Properties predicted by machine learning for real and hypothetical materials:

[ML-r²SCAN+rVV10] ZrIr₃(110)/PdGe(011) interface: work function difference (film minus the substrate) = 0.0 eV